Task: estimate the ML-r2SCAN+U result for Ba1 Co1 O8 V2 [C2].
Answer: phonon zero-point energy EZP 73 meV per atom